Learned estimates of DFT results:

According to ML-r2SCAN+rVV10 with HSE06 band edges, the P6$_{3}$/mmc ruthenium(10$\bar{1}$0)/Ia$\bar{3}$ gadolinium oxide (110) contact (remark: this method failed a lab check; 4f levels left out) has a φ$_{Bn}$ of 1.96 eV.
At the ML-HSE level, amorphous Ge23Sb18Se47S12 (remark: a learned potential made the glass) shows a predicted E$_{gap}$ (excl. tail states) of 2.11 eV.